These calculated values have been blurred a little, so none is exact

monoclinic HfO2, In on the Hf site paired with a Sn atom occupying a Hf site | approximate HSE06 | location of ε(0/-1) above the valence band edge: 0.41 eV